ML estimates (not simulated directly):

* K3Mg2PaSe6 (C2/m): ML-hybrid DFT (HSE06) ε$_∞$ 4.87
* Ca$_3$CoMnO$_{10}$V$_2$ (C2/c, #15): ML-hybrid DFT (HSE06) ε$_∞$ 5.31
* Mn(SeO3)2 (P21/c): ML-hybrid DFT (HSE06) ε$_∞$ 4.41
* Cl$_5$FrRb$_2$Zn (I4/mcm, #140): ML-hybrid DFT (HSE06) ε$_∞$ 2.59
* Ge$_2$LiO$_6$Sc (R-3, #148): ML-PBE0 ε$_∞$ 3.32
* silver(II) sulphate (C2/c, #15): ML-hybrid DFT (HSE06) ε$_∞$ 4.45
* Cd$_2$Mg$_3$S$_3$Se$_3$Zn (P-1, #2): ML-hybrid DFT (HSE06) ε$_∞$ 4.70
* Ca$_7$O$_{32}$PdSr$_{24}$ (R3m, #160): ML-DFT (r2SCAN) ε$_∞$ 3.62